Estimates for ideal, clean interfaces

Crystal & Functional & Remark & Work of separation W$_{sep}$ [J/m^2] \\
\hline
TiB$_2$(0001) (P6/mmm)/SrZn$_2$P$_2$(0001) (P$\bar{3}$m1) & ML-r2SCAN+rVV10 & this method failed a lab check: work of separation & 2.96 \\
VTc(100) (Pm$\bar{3}$m)/ZrSiO$_4$(110) (I4$_1$/amd) & ML-r2SCAN+rVV10 & this method failed a lab check: work of separation & 2.15 \\
Au(111) in contact with Pd$_2$Si(10$\bar{1}$1) (Fe2P type) & ML-r2SCAN+rVV10 & this method has passed no lab check, and failed one on pairs that react & 2.27 \\
NbPd$_3$(101) (I4/mmm)/Mo$_2$C(010) (Pbcn) & ML-r2SCAN+rVV10 & - & 5.6 \\
LaCuOS(102) (P4/nmm)/ZnGeAs$_2$(110) (I$\bar{4}$2d) & ML-r2SCAN+rVV10 & - & 0.96 \\
Cr$_2$AlC(10$\bar{1}$0) (P6$_3$/mmc)/SiSe$_2$(010) (Ibam) & ML-r2SCAN+rVV10 & this method failed a lab check: work of separation & 0.81 \\
Be(0001) (P6$_3$/mmc)/LuTaO$_4$(010) (P2/c) & ML-r2SCAN+rVV10 & this method failed a lab check: work of separation & 0.56 \\
I4/m CsAgO(100) on Fm-3m Rb2PtCl6(111) & ML-r2SCAN+rVV10 & - & 0.23 \\
Au(100) (Fm$\bar{3}$m)/TiO(20$\bar{1}$) (C2/m) & ML-r2SCAN+rVV10 & - & 2.68 \\
TaS$_2$(0001) (P6$_3$/mmc)/InI(010) (Cmcm) & ML-r2SCAN+rVV10 & this method failed a lab check: work of separation & 0.48 \\
BeO(10$\bar{1}$0) (P6$_3$mc)/LaSeF(10$\bar{1}$0) (P6$_3$/mmc) & ML-r2SCAN+rVV10 & - & 1.03 \\
LuRh$_2$(100) (Fd$\bar{3}$m)/Nb$_5$Si$_3$(110) (I4/mcm) & ML-r2SCAN+rVV10 & - & 4.46 \\
Fm-3m LaSb(100) on Pm-3m FeRh(110) & ML-r2SCAN+rVV10 & - & 1.98 \\
Pnma PtGe(011) on Fm-3m K2PtCl6(111) & ML-r2SCAN+rVV10 & this method failed a lab check: work of separation & 0.53 \\
Ima2 Sr2In2O5(100) on Fm-3m PbS(100) & ML-r2SCAN+rVV10 & - & 1.12 \\
Re(0001) (P6$_3$/mmc)/Sr$_3$SnO(100) (Pm$\bar{3}$m) & ML-r2SCAN+rVV10 & - & 2.11 \\
Fm-3m HfB12(110) on Cmc21 Si2N2O(110) & ML-r2SCAN+rVV10 & this method failed a lab check: work of separation & 2.79 \\
AuSn$_4$(010) (Ccce)/Ni$_3$Se$_2$(10$\bar{1}$1) (R32) & ML-r2SCAN+rVV10 & - & 0.79 \\
WN(0001) (P$\bar{6}$m2)/Ni$_3$S$_2$(10$\bar{1}$1) (R32) & ML-r2SCAN+rVV10 & - & 3.47 \\
P4/mbm Hf3Ge2(110) on P6/mmm TaB2(10-12) & ML-r2SCAN+rVV10 & - & 4.14 \\
Cmcm Y3Ge4(001) on I41/amd Mo2N(101) & ML-r2SCAN+rVV10 & - & 3.32 \\
Pm-3m ZrRu(100) on I-42m Ag2BaGeS4(001) & ML-r2SCAN+rVV10 & this method failed a lab check: work of separation & 2.53 \\
R-3m PtCoO2(0001) on I41/amd TiO2(101) & ML-r2SCAN+rVV10 & this method failed a lab check: work of separation & 2.43 \\
NiO(100) (Fm$\bar{3}$m)/BaCu$_2$O$_2$(001) (I4$_1$/amd) & ML-r2SCAN+rVV10 & - & 1.1 \\
FeNi(001) (P4/mmm)/Ru$_7$B$_3$(0001) (P6$_3$mc) & ML-r2SCAN+rVV10 & - & 5.22 \\
Ni$_3$Si(100) (Pm$\bar{3}$m)/Mo$_2$C(111) (Pbcn) & ML-r2SCAN+rVV10 & - & 4.72 \\
Nb$_3$Ge(110) (Pm$\bar{3}$n)/Mo$_2$C(010) (Pbcn) & ML-r2SCAN+rVV10 & - & 5.38 \\
CsPbCl$_3$(100) (Pm$\bar{3}$m)/Sr$_4$As$_2$O(001) (I4/mmm) & ML-r2SCAN+rVV10 & - & 0.86 \\
TaRu(110) (P4/mmm)/MoTe$_2$(0001) (P6$_3$/mmc) & ML-r2SCAN+rVV10 & this method failed a lab check: work of separation & 1.51 \\
YNi$_2$(111) (Fd$\bar{3}$m)/LuIr$_2$(111) (Fd$\bar{3}$m) & ML-r2SCAN+rVV10 & - & 5.19 \\
P4/mmm K2PtCl4(201) on Cmcm InPO4(010) & ML-r2SCAN+rVV10 & - & 0.85 \\
R-3m NaYS2(10-14) on P4/nmm NdOCl(001) & ML-r2SCAN+rVV10 & - & 0.7 \\